Crystal & Symmetry & System & Functional & Remark & Result \\
\hline
ZrNiGe & Pnma & (001) surface & ML-DFT-r2SCAN & - & specific surface energy 2.17 J/m^2 \\
Pmmm potassium aurate (010) on top of F-43m gallium arsenide (100) & - & - & ML-r2SCAN+rVV10 & this method failed a lab check & separation work 0.52 J/m^2 \\